Estimated by a model fitted to DFT

crystal	functional	work of separation [J/m²]
Co2Al9 (101) (P2_1/c)/holmium (0001) (P6_3/mmc)	ML-r²SCAN+rVV10	3.2
titanium cobalt antimonide (110) (F-43m)/silver gallium selenide (101) (I-42d)	ML-r²SCAN+rVV10	1.57
gallium(II) sulfide (0001) (P6_3/mmc)/SrZn2P2 (0001) (P-3m1)	ML-r²SCAN+rVV10	0.3
copper gallium diselenide (101) (I-42d)/SnF3 (110) (Fm-3m)	ML-r²SCAN+rVV10	0.5